Approximate values from a learned model:

CdZnO2 (P-4m2), (112) surface / ML-BEEF-vdW, on RPBE's structures / energy of adsorption E<sub>ad</sub> of hydrogen at the BEEF-vdW level: -0.38 eV
α-In<sub>2</sub>Se<sub>3</sub> monolayer (octahedral In down) on an Ir (111) electrode / ML-r2SCAN+rVV10 / ideal work of separation (unrelaxed): 1.65 J m-2
amorphous Ta43Nb37Fe10Ge10 oxide / ML-r2SCAN with HSE06's shift (remark: a learned potential made the glass; this method failed a lab check) / predicted E<sub>g</sub> (Tauc): 4.29 eV
K<sub>6</sub>Ni<sub>7</sub>Sb<sub>2</sub>H<sub>4</sub>O<sub>17</sub> (P-3m1, no. 164) / ML-r2SCAN+U / hole effective mass m<sub>h</sub>*: 9.3 m₀
NiAl (110)/RbO (001) interface, lattice match 2 / ML-r2SCAN+rVV10 (remark: this method failed a lab check) / ideal work of separation: 0.48 J m-2
BaTiO<sub>3</sub>–LaSc<sub>0.75</sub>Al<sub>0.25</sub>O<sub>3</sub> heterointerface on CaZr<sub>0.75</sub>Ti<sub>0.25</sub>O<sub>3</sub>(001) / an ML model of a dielectric-dependent hybrid + spin-orbit coupling (remark: this method failed a lab check) / electron barrier from the first layer into the second layer: 2.88 eV
KYHf<sub>3</sub>CN<sub>4</sub>(11-20) slab (P6<sub>3</sub>mc, no. 186) / ML-r2SCAN / IP: 3.18 eV
NaGaSnP<sub>2</sub> (R3m, no. 160), temp. 300 K / ML-r2SCAN+rVV10 / κ<sub>lat</sub> without phonon-isotope scattering: 5.8 W/m-K
W2CuAl5 (P-4m2), (112) surface / ML-r2SCAN / DFT-r2SCAN adsorption energy of atomic oxygen: -1.66 eV
PbI<sub>2</sub> monolayer on a Pt<sub>3</sub>Sn (111) electrode / ML-r2SCAN+rVV10 / ideal work of separation (unrelaxed): 0.34 J m-2
melt-quenched amorphous arsenic-tellurium-selenium (4 at.% As, 3 at.% Te and 93 at.% Se) / ML-r2SCAN+rVV10 (remark: a learned potential made the glass) / tensile modulus: 11.8 GPa
GaP<sub>0.125</sub>As<sub>0.875</sub>–Al<sub>0.9375</sub>Ga<sub>0.0625</sub>As<sub>0.9375</sub>P<sub>0.0625</sub> heterointerface on In<sub>0.125</sub>Al<sub>0.875</sub>As(001) / ML-HSE06 + spin-orbit coupling (remark: this method failed a lab check) / hole barrier from the first layer into the second layer: 0.55 eV